Surrogate-model predictions

ML-r2SCAN+rVV10 predicts that Al(111) (Fm-3m) grown on WSe₂(0001) (P6₃/mmc) (remark: this method failed a lab check: work of separation) has a W_sep of 0.4 J/m^2.
ML-r2SCAN+rVV10 gives IrO₂(100) (P4₂/mnm) grown on Cu₂GeSe₃(010) (Cc) (remark: this method failed a lab check: work of separation) a W_sep of 1.5 J/m^2.
ML-r2SCAN+rVV10 predicts that PdCoO₂(0001) (R-3m) grown on Pd₃Te₂(021) (Cmcm) has a W_sep of 3.1 J/m^2.
ML-r2SCAN+rVV10 predicts that Fm-3m Co(110) on I222 Ag2BaSnSe4(001) (remark: this method failed a lab check: work of separation) has a W_sep of 2 J/m^2.
ML-r2SCAN+rVV10 gives Im-3m Ta(111) on P-4m2 AlInP2(001) [zincblende (100)] (remark: this method failed a lab check: work of separation) a W_sep of 3.5 J/m^2.
ML-r2SCAN+rVV10 predicts that Mg₃NF₃(100) (Pm-3m) grown on CdSe(110) (F-43m) has a W_sep of 0.5 J/m^2.
ML-r2SCAN+rVV10 predicts that Mg(0001) on YPO4(100) (zircon structure) (remark: this method failed a lab check: a work of adhesion's change between two substrates) has a W_sep of 0.7 J/m^2.
ML-r2SCAN+rVV10 gives IrO₂(110) (P4₂/mnm) grown on ZrS(001) (P4/nmm) a W_sep of 2.8 J/m^2.
ML-r2SCAN+rVV10 gives Tl(10-10) (P6₃/mmc) grown on MoP₂(010) (Cmc2₁) a W_sep of 1.1 J/m^2.
ML-r2SCAN+rVV10 predicts that VN(100) (Fm-3m) grown on TeO₃(11-20) (R-3c) (remark: this method failed a lab check: work of separation) has a W_sep of 4.3 J/m^2.
ML-r2SCAN+rVV10 gives Fe(110) (Im-3m) grown on NdOCl(001) (P4/nmm) (remark: this method failed a lab check: work of separation) a W_sep of 0.6 J/m^2.
ML-r2SCAN+rVV10 predicts that LiO(10-10) (P6₃/mmc) grown on ZnGa₂O₄(111) (Fd-3m) has a W_sep of 1.6 J/m^2.